Rough figures, taken from calculations and perturbed at random

With approximate hybrid DFT (HSE06), we obtain for an indium–gallium defect pair (In_{Ga}–Ga_{i}) in β-Ga2O3 an association energy for (In_{Ga}–Ga_{i}) (q = +1) from In_{Ga} (q = 0) + Ga_{i} (q = +1) (energy cost of separating the pair) of 0.68 eV.